Estimates, from a fitted model

Columns: ML-estimated energy gap [eV]; ML-estimated modulus of rigidity [GPa]; ML-estimated characteristic Debye temperature [K]; ML-estimated Young's modulus [GPa]
AgGa$_{0.2}$In$_{0.8}$Te$_{2}$ | 1.05 14.9 161 40.2
Al$_{0.84}$Ga$_{0.16}$As | 2.23 42.9 376 106
Cd0.33Ga0.8Sb0.67Te0.2 | 0.69 25.9 221 66
La$_{2}$NiIrO$_{6}$ | 0.40 49.9 348 138
CsGdZnO$_{3}$ (Cmcm, #63) | 4.68 33.5 285 86
CrGeS3 | 1.39 25.1 293 62
Cu$_{2}$MgSnTe$_{4}$ | 0.93 17.7 205 47.7
SrZr$_{0.95}$Fe$_{0.05}$O$_{3}$ | 3.78 88 537 215
Sr$_{3}$Si$_{4}$Ag$_{6}$Se$_{14}$ | 1.72 16.5 187 42.7
RbEuBr$_{3}$ | 2.96 8.4 141 21.8
CsCu2SbTe4 | 0.65 12.2 156 31.5
Rb2Pt2.91Ni0.09S4 (Fmmm) | 1.77 9.6 136 25.0
GaClO | 5.08 21.2 280 53
CuMo0.25Bi0.75SCl2 | 1.20 18.0 205 45.6
LiCo$_{0.18}$Fe$_{0.82}$Mo$_{2}$O$_{8}$ | 2.08 33.0 388 84
Sr2ZnP2 | 1.68 31.0 314 77